Estimates, from a fitted model

ML-estimated formation enthalpy [eV/atom]:
LiTbH4 -0.59
Sn10Cr2Nb3ClO23 -2.0
Tl2S3 -0.24
CeIn2 -0.57
cubic InS1.91O0.05 [Pa-3] -0.61
CuBaC2O6 -1.9
Dy2BaGe3O10 -2.8
Ba2ScBr2F5 -3.8
Ga5Ti2 -0.42
W2Si -0.16
Na3Pd2 -0.17
WSe3 -0.35
K6OCl4 -2.0
Au6Ir5 0.21
KSiBrO5 -1.4
VGe -0.34
Fe2.88Co0.1O4 -1.7
Er2K3I9 -1.6
Cu4V 0.08
orthorhombic NaH2BrO [Cmcm] -1.4
Te5Pb2O12 -1.2
AuO2 0.06
Nb3P -0.69
AgNaSe -0.68
Nd2Sn2S7 [Fd-3m] -1.4
Na2TeCl6 -1.3
RhC0.846Si0.094 0.05
ScCs3Br6 -2.1
Fe2Tb6SrO13 -3.3
In3Ag -0.04
NdSb3 -0.72
Al4Nb -0.34